Values estimated by a neural network for real and hypothetical materials (not calculations)

ML-r2SCAN predicts that RhCu₄GaCa in P6̄m2 has a shear modulus of 43.6 GPa.

ML-r2SCAN predicts that the B–Ca antisite pair in CaSr₃B₈O₁₆ in P1̄ (charge: 0) has an energy to exchange two nearby atoms of 3.86 eV.

ML-r2SCAN+U gives Ni₂Co₃BeO₆ in R3 a bulk modulus of 190 GPa.

ML-r2SCAN with HSE06 band edges gives YNi3 on Ga2AsP(110) (remark: this method failed a lab check) an electron barrier of 0.93 eV.